{"formula": "a-Al₀.₈Zr₀.₂O₁.₃₇P₀.₁₅/gallium nitride heterojunction", "xc": "ML-r²SCAN with hybrid band edges", "remark": "a learned potential made the glass; this method failed a lab check", "conduction band offset (Al₀.₈Zr₀.₂O₁.₃₇P₀.₁₅ relative to GaN) [eV]": 2.56}
{"formula": "a-Hf₀.₉Zr₀.₁O₂/4H-SiC heterojunction", "xc": "ML-r²SCAN with hybrid band edges", "remark": "a learned potential made the glass; this method failed a lab check", "conduction band offset (Hf₀.₉Zr₀.₁O₂ relative to 4H-SiC) [eV]": 0.82}
{"formula": "a-La₀.₇Sc₀.₃O₁.₅/indium phosphide heterojunction", "xc": "ML-r²SCAN with hybrid band edges", "remark": "a learned potential made the glass; this method failed a lab check", "conduction band offset (La₀.₇Sc₀.₃O₁.₅ relative to InP) [eV]": 2.57}
{"formula": "amorphous Al0.7Zr0.3O1.2N0.3 on GaN", "xc": "ML-r²SCAN with hybrid band edges", "remark": "a learned potential made the glass; this method failed a lab check", "conduction band offset (Al₀.₇Zr₀.₃O₁.₂N₀.₃ relative to GaN) [eV]": 1.70}
{"formula": "a-N₂O₅/gallium nitride heterojunction", "xc": "ML-r²SCAN with hybrid band edges", "remark": "a learned potential made the glass; this method failed a lab check", "conduction band offset (N₂O₅ relative to GaN) [eV]": 2.66}
{"formula": "a-La₀.₈Tm₀.₂O₁.₅/indium phosphide heterojunction", "xc": "ML-r²SCAN with hybrid band edges", "remark": "a learned potential made the glass; this method failed a lab check; 4f levels left out", "conduction band offset (La₀.₈Tm₀.₂O₁.₅ relative to InP) [eV]": 2.49}
{"formula": "a-Zr₀.₇P₀.₃O₁.₃₁N₀.₅₆/4H-SiC heterojunction", "xc": "ML-r²SCAN with hybrid band edges", "remark": "a learned potential made the glass; this method failed a lab check", "conduction band offset (Zr₀.₇P₀.₃O₁.₃₁N₀.₅₆ relative to 4H-SiC) [eV]": 0.44}
{"formula": "a-Si₀.₆La₀.₄O₁.₈/single-layer molybdenum ditelluride heterojunction", "xc": "ML-r²SCAN with hybrid band edges", "remark": "a learned potential made the glass; this method failed a lab check", "conduction band offset (Si₀.₆La₀.₄O₁.₈ relative to MoTe₂) [eV]": 2.56}
{"formula": "a-Hf₀.₈Lu₀.₂O₁.₉/gallium nitride heterojunction", "xc": "ML-r²SCAN with hybrid band edges", "remark": "a learned potential made the glass; this method failed a lab check", "conduction band offset (Hf₀.₈Lu₀.₂O₁.₉ relative to GaN) [eV]": 1.84}
{"formula": "a-Si₀.₆Al₀.₄O₁.₅₄N₀.₁₇/gallium nitride heterojunction", "xc": "ML-r²SCAN with hybrid band edges", "remark": "a learned potential made the glass; this method failed a lab check", "conduction band offset (Si₀.₆Al₀.₄O₁.₅₄N₀.₁₇ relative to GaN) [eV]": 3.57}
{"formula": "a-Ti₀.₅Y₀.₅O₁.₅N₀.₁₇/4H-SiC heterojunction", "xc": "ML-r²SCAN with hybrid band edges", "remark": "a learned potential made the glass; this method failed a lab check", "conduction band offset (Ti₀.₅Y₀.₅O₁.₅N₀.₁₇ relative to 4H-SiC) [eV]": -0.36}
{"formula": "a-Mg₀.₆La₀.₄O₁.₂/gallium nitride heterojunction", "xc": "ML-r²SCAN with hybrid band edges", "remark": "a learned potential made the glass; this method failed a lab check", "conduction band offset (Mg₀.₆La₀.₄O₁.₂ relative to GaN) [eV]": 1.41}
{"formula": "amorphous Dy2Si2O7 on InGaAs2", "xc": "ML-r²SCAN with hybrid band edges", "remark": "a learned potential made the glass; this method failed a lab check; 4f levels left out", "conduction band offset (Dy₂Si₂O₇ relative to InGaAs₂) [eV]": 3.56}
{"formula": "amorphous La1O1.29N0.14 on monolayer WS2", "xc": "ML-r²SCAN with hybrid band edges", "remark": "a learned potential made the glass; this method failed a lab check", "conduction band offset (La₁O₁.₂₉N₀.₁₄ relative to WS₂) [eV]": 2.83}
{"formula": "a-Ti₀.₆Zn₀.₄O₁.₆/single-layer tungsten diselenide heterojunction", "xc": "ML-r²SCAN with hybrid band edges", "remark": "a learned potential made the glass; this method failed a lab check", "conduction band offset (Ti₀.₆Zn₀.₄O₁.₆ relative to WSe₂) [eV]": 0.40}
{"formula": "a-TiZnO₃/gallium nitride heterojunction", "xc": "ML-r²SCAN with hybrid band edges", "remark": "a learned potential made the glass; this method failed a lab check", "conduction band offset (TiZnO₃ relative to GaN) [eV]": 0.96}
{"formula": "amorphous Ca0.6Hf0.4O1.4 on GaN", "xc": "ML-r²SCAN with hybrid band edges", "remark": "a learned potential made the glass; this method failed a lab check", "conduction band offset (Ca₀.₆Hf₀.₄O₁.₄ relative to GaN) [eV]": 1.63}
{"formula": "amorphous Zr0.7Sr0.3O1.7 on monolayer MoS2", "xc": "ML-r²SCAN with hybrid band edges", "remark": "a learned potential made the glass; this method failed a lab check", "conduction band offset (Zr₀.₇Sr₀.₃O₁.₇ relative to MoS₂) [eV]": 3.06}
{"formula": "amorphous Zr0.8Ta0.2O2.1 on monolayer MoS2", "xc": "ML-r²SCAN with hybrid band edges", "remark": "a learned potential made the glass; this method failed a lab check", "conduction band offset (Zr₀.₈Ta₀.₂O₂.₁ relative to MoS₂) [eV]": 1.65}
{"formula": "amorphous Mg0.6Zr0.4O1.4 on monolayer WS2", "xc": "ML-r²SCAN with hybrid band edges", "remark": "a learned potential made the glass; this method failed a lab check", "conduction band offset (Mg₀.₆Zr₀.₄O₁.₄ relative to WS₂) [eV]": 2.57}
{"formula": "a-Sr₀.₈Y₀.₂O₁.₁/4H-SiC heterojunction", "xc": "ML-r²SCAN with hybrid band edges", "remark": "a learned potential made the glass; this method failed a lab check", "conduction band offset (Sr₀.₈Y₀.₂O₁.₁ relative to 4H-SiC) [eV]": -0.62}
{"formula": "a-Nb₀.₉Hf₀.₁O₂.₄₅/silicon heterojunction", "xc": "ML-r²SCAN with hybrid band edges", "remark": "a learned potential made the glass; this method failed a lab check", "conduction band offset (Nb₀.₉Hf₀.₁O₂.₄₅ relative to Si) [eV]": 0.21}
{"formula": "amorphous Sn0.8Sc0.2O1.9 on 4H-SiC", "xc": "ML-r²SCAN with hybrid band edges", "remark": "a learned potential made the glass; this method failed a lab check", "conduction band offset (Sn₀.₈Sc₀.₂O₁.₉ relative to 4H-SiC) [eV]": -1.64}
{"formula": "amorphous La0.7Fe0.3O1.5 on monolayer WS2", "xc": "ML-r²SCAN with hybrid band edges", "remark": "a learned potential made the glass; this method failed a lab check", "conduction band offset (La₀.₇Fe₀.₃O₁.₅ relative to WS₂) [eV]": 3.06}